Estimated by a model fitted to DFT

* 4H-SiC, Bi_i migration, +1 charge state: ML-r2SCAN migration barrier 2.79 eV